Approximate values from a learned model (not simulated directly)

| formula | space group | theory | limiting efficiency of a 0.5-micrometre-thick solar cell based on the direct absorption spectrum [%] |
|---|---|---|---|
| KAuP2 | C2/c | ML-r2SCAN shifted to the HSE06 gap | 16 |
| monoclinic SF4 | #15 | ML-r2SCAN+rVV10 shifted to the HSE06 gap | 0 |
| orthorhombic Ag2GeTe2S | #36 | ML-r2SCAN shifted to the HSE06 gap | 20 |
| cubic Rb3BF6 | #225 | ML-r2SCAN+U shifted to the HSE06 gap | 0 |
| rhombohedral CaMnIn2Cl6 | #148 | ML-r2SCAN+U+rVV10 shifted to the HSE06 gap | 0 |
| monoclinic Ba9Y2O12 | #12 | ML-r2SCAN+rVV10 shifted to the HSE06 gap | 0 |
| triclinic C22F24I4NiO8 | #2 | ML-r2SCAN+rVV10 shifted to the HSE06 gap | 1 |
| Sr3NaOsO6 | R-3c | ML-r2SCAN shifted to the HSE06 gap | 5 |
| KV3O8 | P21/m | ML-r2SCAN shifted to the HSE06 gap | 1 |
| triclinic C15H13N3O2 | #2 | ML-r2SCAN+rVV10 shifted to the HSE06 gap | 2 |
| Na3LiPb2O6 | C2/m | ML-r2SCAN shifted to the HSE06 gap | 3 |
| tetragonal Ba3P2Se8 | #142 | ML-r2SCAN+rVV10 shifted to the HSE06 gap | 11 |
| rhombohedral NaLiGe2Cl6 | #146 | ML-r2SCAN+rVV10 shifted to the HSE06 gap | 0 |
| rhombohedral Ba3GaN2H3 | #155 | ML-r2SCAN+rVV10 shifted to the HSE06 gap | 6 |
| triclinic C14H15N5S | #2 | ML-r2SCAN+rVV10 shifted to the HSE06 gap | 3 |
| monoclinic YLiTeO | #4 | ML-r2SCAN+rVV10 shifted to the HSE06 gap | 2 |
| BaNi2Sc2O6 | I4/mmm | ML-r2SCAN shifted to the HSE06 gap | 0 |
| monoclinic Cs3UF7 | #8 | ML-r2SCAN+U shifted to the HSE06 gap | 0 |
| K3Li2FeO4 | P21/c | ML-r2SCAN shifted to the HSE06 gap | 0 |
| orthorhombic S5H6SiN8 | #43 | ML-r2SCAN+rVV10 shifted to the HSE06 gap | 0 |
| monoclinic MnO(PO4) | #15 | ML-r2SCAN shifted to the HSE06 gap | 17 |
| NaLaTi2O6 | Imm2 | ML-r2SCAN shifted to the HSE06 gap | 0 |
| cubic La17In4Si9N33 | #216 | ML-r2SCAN shifted to the HSE06 gap | 4 |
| rhombohedral H29C41Br2N5 | #166 | ML-r2SCAN+rVV10 shifted to the HSE06 gap | 4 |